# Approximate values from a learned model for possibly hypothetical materials (not first-principles results)

Formula & Method & Remark & Formation energy [eV/atom] \\
\hline
amorphous Te30Hf3.3O66.7 & ML-r²SCAN & a learned potential made the glass & -1.62 \\
amorphous Sb65Al24Y11 oxynitride with 9% N & ML-r²SCAN & a learned potential made the glass & -2.09 \\
amorphous AsSe (atomic ratio As:Se = 29:71) & ML-r²SCAN+D3 & a learned potential made the glass & 0.01 \\
amorphous AsTe (atomic ratio As:Te = 61:39) & ML-r²SCAN+D3 & a learned potential made the glass & 0.12 \\
amorphous SiTeSe (atomic ratio Si:Te:Se = 16:68:16) & ML-r²SCAN+D3 & a learned potential made the glass & -0.01 \\
amorphous InSbSe (atomic ratio In:Sb:Se = 16:44:40) & ML-r²SCAN+D3 & a learned potential made the glass & -0.25 \\
amorphous MoAsTeSe (atomic ratio Mo:As:Te:Se = 11:15:61:13) & ML-r²SCAN+D3 & a learned potential made the glass & -0.05 \\
amorphous Si22.3Ta9.3Ti1.7O58.1N8.7 & ML-r²SCAN & a learned potential made the glass & -2.64 \\
amorphous Ge20As14Si16Se50 & ML-r²SCAN+D3 & a learned potential made the glass & -0.18 \\
amorphous Si26.7Mg6.8Ti2.1O64.4 & ML-r²SCAN & a learned potential made the glass & -2.92 \\
amorphous Si21.2Y18.1O43.1N17.6 & ML-r²SCAN & a learned potential made the glass & -2.76 \\
amorphous GaGeAsTeS (atomic ratio Ga:Ge:As:Te:S = 12:15:32:10:31) & ML-r²SCAN+D3 & a learned potential made the glass & -0.17 \\
amorphous AlSe (atomic ratio Al:Se = 28:72) & ML-r²SCAN+D3 & a learned potential made the glass & -0.52 \\
amorphous Ge45Si10S45 & ML-r²SCAN+D3 & a learned potential made the glass & -0.21 \\
amorphous Si51Y29Sc20 oxynitride with 23% N & ML-r²SCAN & a learned potential made the glass & -2.87 \\
amorphous SiAsSbTeSe (atomic ratio Si:As:Sb:Te:Se = 12:29:19:29:11) & ML-r²SCAN+D3 & a learned potential made the glass & 0.01 \\